orthorhombic Cs<sub>3</sub>Rb<sub>3</sub>Sb<sub>2</sub>Te<sub>8</sub> [Pnma] by ML-r2SCAN => electronic permittivity by r2SCAN 5.38
Pu3Zr6Sc2B24 [Imm2], (110) surface by ML-r2SCAN => work function 3.68 eV
monoclinic AgPt<sub>2</sub>S<sub>4</sub> [P2/m], (001) slab, from the bulk band edges by ML-HSE06 => ionization potential 4.87 eV
trigonal Ta<sub>21</sub>Os<sub>8</sub>C<sub>18</sub> [P-3] by ML-r2SCAN, from the Fermi surface => mean plasma frequency 2.41 eV
Rb2Y2B2TeO10 [P21/c] by ML-r2SCAN => energy of formation -2.62 eV per atom
monoclinic Ag<sub>2</sub>NiGa<sub>2</sub>Te<sub>5</sub> [C2] by ML-r2SCAN => energy of formation -0.26 eV per atom
crystalline Al3V on amorphous Al2O3 with 2 O/nm² between them by ML-r2SCAN (remark: a learned potential made the glass; this method failed a lab check) => effective work function 3.65 eV
amorphous Nb<sub>42</sub>Ti<sub>10</sub>Si<sub>48</sub> (at.%) by ML-r2SCAN (remark: a learned potential made the glass; the modulus is about 15% above a fully relaxed glass's) => Young's modulus 182 GPa
cubic Ra<sub>2</sub>GaNbO<sub>6</sub> [Fm-3m], Vac<sub>Ra</sub>, at the chemical potential limit most favorable to the defect by ML-r2SCAN with HSE06 band edges (remark: further charges may be stable) => formation energy with Fermi level in mid gap 1.23 eV
MoP(10-10) (P-6m2)/Cu(110) (Fm-3m), lattice match 3 by ML-r2SCAN+rVV10 (remark: this method failed a lab check) => work of separation 2.85 J/m²
amorphous Ag<sub>35</sub>Ca<sub>17</sub>Te<sub>29</sub>Se<sub>19</sub> (at.%) by ML-r2SCAN+rVV10 (remark: a learned potential made the glass) => formation energy -0.51 eV/atom
Na7Ga2As5 [P21/m] by ML-evGW0 => predicted band gap 1.36 eV